Machine-learning estimates, not calculations

1. B4 ZnO, nearest-neighbour pair of Ti at a site normally held by Zn and a single Cr interstitial: estimated HSE06 binding energy (positive if they attract) (Ti_Zn(+2) + Cr_i(+2) → Ti_Zn–Cr_i(+4)) -1.66 eV
2. theta-Al2O3, nearest-neighbor pair of interstitial N and Be at an Al site: estimated HSE06 (remark: shallow levels aren't counted) transition level above valence band (+2/+1) 0.57 eV
3. anatase TiO2, interstitially diffusing Sb, q = +3: estimated r2SCAN migration barrier 1.44 eV
4. hexagonal BN, Zr occupying one B site directly beside the Zr_B substitutional defect: ML-HSE06 (remark: shallow levels aren't counted) energy of the 0/-1 transition above the valence band top 4.57 eV
5. HfZrO4 (Pc), complex of C at an O site and Cu in place of one Hf atom, an ordered alloy: surrogate HSE06 binding energy of the complex formed via C_O(+6) + Cu_Hf(-2) → C_O–Cu_Hf(+4) 3.73 eV
6. β-Ga2O3 (C2/m), C_O-Ni_i complex: ML-estimated HSE06 binding energy (positive if they attract) (C_O(-2) + Ni_i(0) → C_O–Ni_i(-2)) 0.96 eV
7. alpha-Ge, interstitial Cr next to interstitial O: estimated HSE06 binding energy of the complex formed via Cr_i(+2) + O_i(0) → Cr_i–O_i(+2) 0.59 eV
8. ferroelectric orthorhombic HfO2, Se_O-Si_Hf pair: ML-estimated HSE06 (remark: shallow levels aren't counted) thermodynamic charge transition level (0/-2) from the valence band 5.28 eV
9. In2O3, interstitial N in the -1 charge state, bixbyite: surrogate r2SCAN migration barrier 1.82 eV
10. hexagonal GaN, complex of a carbon atom occupying a gallium site and niobium at a gallium site: ML-estimated HSE06 complex binding energy for total charge +3 -0.08 eV
11. monoclinic ZrO2, F at an interstitial site immediately neighbouring W on the Zr sublattice: ML-HSE06 binding energy (Fermi level at the host's own trapped hole's level) -0.35 eV
12. low quartz (SiO2), Fe replacing a Si atom next to Ge in place of one Si atom: surrogate HSE06 binding energy, neutral complex from neutral partners 0.06 eV
13. cuprite (Cu2O), Na replacing a Cu atom paired with Si replacing a Cu atom: estimated HSE06 binding energy with pair and constituents neutral 0.25 eV
14. silicon, extra, interstitial H atom paired with a Li interstitial: ML-predicted HSE06 (remark: shallow levels aren't counted) +2/0 transition level relative to the CBM (downward) 1.05 eV
15. 4H-SiC, nearest-neighbor pair of Zn substituting for C and substitutional Au on the C sublattice: estimated HSE06 (remark: shallow levels aren't counted) +2/+1 level, VBM-referenced 0.21 eV
16. C (Fd-3m), vacancy left by a missing C atom and Ge at a site normally held by C side by side: ML-estimated HSE06 binding energy associated with Ge_C(0) + v_C(0) → Ge_C–v_C(0) 6.32 eV
17. A-type La2O3, C on La's site next to Ga on La's site: estimated HSE06 (remark: shallow levels aren't counted) transition level above valence band (-1/-3) 4.05 eV
18. alpha-quartz GeO2, Nb on Ge's site next to a vacancy of O: ML-HSE06 charge-conserving binding energy for Nb_Ge(+1) + v_O(0) → Nb_Ge–v_O(+1) -0.18 eV
19. wurtzite AlN, K substituting for Al directly beside Ag substituting for Al: ML-predicted HSE06 (remark: shallow levels aren't counted) ε(-2/-3) referenced to the valence band edge 2.48 eV
20. hafnon, HfSiO4, Ga substituting for Hf next to substitutional Ta on the Hf sublattice: ML-HSE06 binding energy with pair and constituents neutral 4.61 eV
21. rutile SnO2, 1NN complex of As at a site normally held by Sn with Ga on the Sn sublattice: ML-estimated HSE06 binding energy (positive if they attract) (As_Sn(+1) + Ga_Sn(+1) → As_Sn–Ga_Sn(+2)) -0.04 eV
22. InGaZnO4 (P2/m), first-neighbour pair formed by Sc substituting for In and the Mg_Ga substitutional defect, an ordered alloy: estimated HSE06 (remark: shallow levels aren't counted) location of ε(+1/0) above the valence band edge 0.11 eV
23. zinc-blende BAs, Ni(i) in charge state +1: estimated r2SCAN migration barrier 1.02 eV
24. cubic GaAs, Sn occupying one Ga site directly beside Ta substituting for Ga: surrogate HSE06 binding energy (positive if they attract) (Fermi level at the valence band's top) -0.56 eV
25. β-Si3N4, B on Si's site next to interstitial K: ML-HSE06 pair binding energy at total charge 0 1.01 eV
26. Si2N2O (Cmc21), interstitial Ge atom in the -2 charge state, orthorhombic: surrogate r2SCAN migration barrier 1.04 eV
27. 2H-WS2 (P63/mmc), complex of a vacancy on the S site and a K atom at an interstitial site: ML-HSE06 neutral binding energy 1.32 eV
28. bulk 2H-MoS2, complex of interstitial F and an interstitial Na atom at nearest-neighbour separation: ML-HSE06 binding energy (positive if they attract) (Fermi level at mid-gap) 0.57 eV
29. Sc2O3 (Ia-3), Fe on Sc moving with a neighbouring V_Sc with charge +2, bixbyite: estimated r2SCAN long-range migration barrier 2.81 eV